To the reader: each result here is what a machine-learned model estimates the named functional would give, not a calculation or measurement. Some random noise has been added.

For tantalum at an interstitial site at the SiGe (110) face beneath a layer of HfN (remark: an idealized interface), ML-predicted r2SCAN gives the segregation energy (negative when the best interface site is more stable than a site inside the semiconductor) as about -2.39 eV.
Note on the C_Ge substitutional defect at the interface between Hf3Rh5 and Ge (100) (remark: an idealized interface): interface segregation energy (lowest-energy interface site minus semiconductor bulk site) with ML-predicted r2SCAN is about -0.8 eV.
For reference, the ML-predicted HSE06 binding energy of the complex (positive if bound) for neutral defects for the Ti–B complex (Ti_{i}–B_{i}) in rhombohedral lanthanum aluminate (R-3c, no. 167) is about 1.72 eV.
Estimated work of separation (relaxed, with the impurity staying on whichever surface gives the lower energy) for a layer of Pt (111) on a substrate of lithium niobate-structured LiNbO3 (11-20) with fluorine at a dose of 2.4e14 cm^-2 sandwiched between them (remark: this method failed a lab check: a work of adhesion's change between two substrates) (ML-predicted r2SCAN+rVV10): 1.4 J/m^2.
The relaxed work of adhesion that ML-predicted r2SCAN assigns to Cr (110) bonded to N-ended TaN (0001) (tungsten carbide type) with magnesium at a coverage of 0.46 ML in between (remark: not checked against measurements) is 2.3 J/m^2.
If ML-predicted HSE06 is used for a substitutional sulfur dopant neighboring a substitutional selenium dopant in silicon (Si), the resulting E_bind for neutral pair from neutral constituents (energy cost of separating the pair) is 2.2 eV.
ML-predicted HSE06 | the O–Si complex (O_i–Si_Ge) in Ge (germanium) | E_b for neutral defects (positive = bound) | about 0.3 eV
For the pairing energy (neutral defects, positive = bound) for the nitrogen–bismuth complex (NSi–BiSi) in zinc-blende Si₀.₅Ge₀.₅ (alloy in an ordered configuration), the ML-predicted HSE06 value is about 0.6 eV.
Next is an interface between Ta2B and Si (110) containing the germanium-on-Si substitution (remark: an idealized interface), where ML-predicted r2SCAN puts the segregation energy (final minus initial energy as the dopant leaves the semiconductor interior for the best interface site) at about 0.2 eV.
